Surrogate-model predictions

monoclinic ZrO2, nearest-neighbor pair of substitutional Zn on the Zr sublattice and Al on the Zr site
functional: estimated HSE06
binding energy (positive if they attract) (Al_Zr(+1) + Zn_Zr(+1) → Al_Zr–Zn_Zr(+2)): 1.01 eV